Output of a DFT surrogate

[ML-r²SCAN] NbScN2 (space group Pmc21, #26): elastic shear modulus = 169 GPa